{"compound": "Y₂Rh₅GeSi₂", "space_group": "P4/mbm", "method": "ML-r²SCAN", "absorption of a small sphere in water (700 to 1350 nm) [μm²/μm³]": 5.4}
{"compound": "BaRhPdAl₅", "space_group": "Imm2", "method": "ML-r²SCAN", "absorption of a small sphere in water (700 to 1350 nm) [μm²/μm³]": 4.9}
{"compound": "RuCu₂Al₂", "space_group": "C2/c", "method": "ML-r²SCAN", "absorption of a small sphere in water (700 to 1350 nm) [μm²/μm³]": 5.3}
{"compound": "MnPtGa3", "space_group": "I4mm", "method": "ML-r²SCAN", "absorption of a small sphere in water (700 to 1350 nm) [μm²/μm³]": 5.0}
{"compound": "Sc₂CoGa", "space_group": "Fm3̄m", "method": "ML-r²SCAN", "absorption of a small sphere in water (700 to 1350 nm) [μm²/μm³]": 6.7}
{"compound": "Mg₄Rh₂Ga₃", "space_group": "P3̄m1", "method": "ML-r²SCAN", "absorption of a small sphere in water (700 to 1350 nm) [μm²/μm³]": 5.5}
{"compound": "YFeRuP2", "space_group": "I-4m2", "method": "ML-r²SCAN", "absorption of a small sphere in water (700 to 1350 nm) [μm²/μm³]": 6.5}
{"compound": "Sr₂FeBiN", "space_group": "P4/mmm", "method": "ML-r²SCAN", "absorption of a small sphere in water (700 to 1350 nm) [μm²/μm³]": 5.9}
{"compound": "Cu8Zn2Al", "space_group": "C2/m", "method": "ML-r²SCAN", "absorption of a small sphere in water (700 to 1350 nm) [μm²/μm³]": 0.68}
{"compound": "Dy₂NiAgC", "space_group": "P4/mmm", "method": "ML-r²SCAN", "absorption of a small sphere in water (700 to 1350 nm) [μm²/μm³]": 9}
{"compound": "V₈B₂N", "space_group": "C2/m", "method": "ML-r²SCAN", "absorption of a small sphere in water (700 to 1350 nm) [μm²/μm³]": 3.9}
{"compound": "SrMn3Rh4O12", "space_group": "C2", "method": "ML-r2SCAN+U", "absorption of a small sphere in water (700 to 1350 nm) [μm²/μm³]": 4.4}
{"compound": "Hf₇Ti₇Mn₃Cr₂As₁₇", "space_group": "P6₃mc", "method": "ML-r²SCAN", "absorption of a small sphere in water (700 to 1350 nm) [μm²/μm³]": 5.6}
{"compound": "Hf₄Mg₂Ga₃CoAu₁₂", "space_group": "P1̄", "method": "ML-r²SCAN", "absorption of a small sphere in water (700 to 1350 nm) [μm²/μm³]": 4.3}
{"compound": "CaMgAgGeAu₄", "space_group": "R3̄m", "method": "ML-r²SCAN", "absorption of a small sphere in water (700 to 1350 nm) [μm²/μm³]": 3.8}
{"compound": "F₅Cu₂In", "space_group": "I4/mcm", "method": "ML-r²SCAN", "absorption of a small sphere in water (700 to 1350 nm) [μm²/μm³]": 3.5}
{"compound": "Zr₂Pd₃Ga", "space_group": "P3̄m1", "method": "ML-r²SCAN", "absorption of a small sphere in water (700 to 1350 nm) [μm²/μm³]": 6.6}
{"compound": "DyHf₂ZnN", "space_group": "P6̄2m", "method": "ML-r²SCAN", "absorption of a small sphere in water (700 to 1350 nm) [μm²/μm³]": 5.6}
{"compound": "Ca₃Ag₈Pt₃", "space_group": "Immm", "method": "ML-r²SCAN", "absorption of a small sphere in water (700 to 1350 nm) [μm²/μm³]": 5.3}
{"compound": "Hf₂ZrAg₃Pb₆S₈O₄", "space_group": "P4̄3m", "method": "ML-r2SCAN+rVV10", "absorption of a small sphere in water (700 to 1350 nm) [μm²/μm³]": 3.0}
{"compound": "Sc2Ag4SnSb3", "space_group": "P-4m2", "method": "ML-r²SCAN", "absorption of a small sphere in water (700 to 1350 nm) [μm²/μm³]": 4.5}
{"compound": "HfCu₅Ga₇", "space_group": "Imm2", "method": "ML-r²SCAN", "absorption of a small sphere in water (700 to 1350 nm) [μm²/μm³]": 3.4}
{"compound": "SrPt₂Ni₂", "space_group": "P4/nmm", "method": "ML-r²SCAN", "absorption of a small sphere in water (700 to 1350 nm) [μm²/μm³]": 4.7}
{"compound": "Sr₄LaIn₅", "space_group": "P4/mmm", "method": "ML-r²SCAN", "absorption of a small sphere in water (700 to 1350 nm) [μm²/μm³]": 6.3}
{"compound": "Zn₆AgRu₂", "space_group": "P2₁2₁2", "method": "ML-r²SCAN", "absorption of a small sphere in water (700 to 1350 nm) [μm²/μm³]": 5.5}
{"compound": "Ca₂Mn₁₂Ni₉Sn₂Rh₃", "space_group": "I4/mmm", "method": "ML-r²SCAN", "absorption of a small sphere in water (700 to 1350 nm) [μm²/μm³]": 5.1}
{"compound": "CeTc₂", "space_group": "I4/mmm", "method": "ML-r²SCAN", "absorption of a small sphere in water (700 to 1350 nm) [μm²/μm³]": 2.8}
{"compound": "Bi₆CON", "space_group": "P4₂nm", "method": "ML-r²SCAN", "absorption of a small sphere in water (700 to 1350 nm) [μm²/μm³]": 4.6}
{"compound": "La₂Y₂TiZnGa", "space_group": "Pbcm", "method": "ML-r²SCAN", "absorption of a small sphere in water (700 to 1350 nm) [μm²/μm³]": 4.5}
{"compound": "CaGaCu11Si2Pt", "space_group": "P4mm", "method": "ML-r²SCAN", "absorption of a small sphere in water (700 to 1350 nm) [μm²/μm³]": 3.6}
{"compound": "Ti₄GeAsN₂", "space_group": "P6̄m2", "method": "ML-r²SCAN", "absorption of a small sphere in water (700 to 1350 nm) [μm²/μm³]": 4.9}
{"compound": "AlZn₃Ir₃Pt₂Rh₆", "space_group": "Imm2", "method": "ML-r²SCAN", "absorption of a small sphere in water (700 to 1350 nm) [μm²/μm³]": 2.6}